| Crystal | Space group | Theory | Result |
|---|---|---|---|
| tetragonal Ba<sub>4</sub>Ca<sub>2</sub>FeSnAs<sub>4</sub> | P4/mmm, #123 | ML-r²SCAN+rVV10 | elastic shear modulus 21.8 GPa |
| orthorhombic BaMgZn<sub>2</sub>Pb<sub>2</sub>O<sub>8</sub> | Pmm2, #25 | ML-HSE06 | ΔH<sub>f</sub> -1.55 eV per atom |